Surrogate-model predictions

crystal	functional	remark	interfacial work of separation [J m⁻²]
film of Ca3Ti2O7(100) on MgSc2S4(100)	estimated r2SCAN+rVV10	-	0.89
film of Pd4S(001) on PbTe(100)	estimated r2SCAN+rVV10	this method failed a lab check: work of separation	1.94